SrInGeH [No. 2]; ML-r2SCAN meta-GGA; specific heat cv at 298 K: 0.291 J g⁻¹ K⁻¹